# Values estimated by a neural network for real and hypothetical materials

We ran ML-r²SCAN on the SrSmLiSe3 (101) surface (space group Pnma, #62) (from the bulk band edges) (remark: 4f levels left out) and found that its ionization energy is 5.85 eV. When Mg3Ti6InNi3Bi5 (space group P1, #1) is calculated with ML-r2SCAN+rVV10, the bulk modulus is 89 GPa. When Hf3Ga2 (space group P4/mbm, #127) is calculated with ML-r²SCAN, the phonon-limited resistivity at 300 K is 54 μΩ cm. When ZrTaN3 (space group C2/c) is calculated with ML-r²SCAN, the bulk modulus is 191 GPa. We ran ML-r2SCAN+U on AgSrAlF6 (space group P312, #149) and found that its hole mass is 19.5 m_e. When the Co(0001)–BaO-terminated BaTiO3(001) (cubic perovskite structure) interface is calculated with ML-r2SCAN+rVV10 (remark: this method failed a lab check), the work of separation is 0.76 J/m². We ran ML-r2SCAN and r2SCAN+rVV10 on BaCaTe2 (space group R-3m) and found that its static dielectric constant is 11.6. We ran ML-r²SCAN on Ra3Zn3Bi (space group P63/m, #176) and found that its plasma frequency is 1.92 eV. We ran an ML model of a dielectric-dependent hybrid + SOC on the LaInO3/LaSc0.5In0.5O3 heterojunction, strained to PbHf0.25Sn0.75O3 (001) (remark: this method failed a lab check) and found that its hole barrier from the first layer into the second is 0.15 eV. We ran ML-r²SCAN on a Nb3Au/a-HfSiO4 gate stack (remark: a learned potential made the glass; this method failed a lab check) and found that its effective work function is 4.22 eV. When amorphous Si0.52La0.48O1.76 is calculated with an ML model of a learned potential, the density is 4.46 g/cm³. When amorphous Sb-Se (25 at.% Se, balance Sb) is calculated with an ML model of a learned potential, the density is 5.83 g/cm³.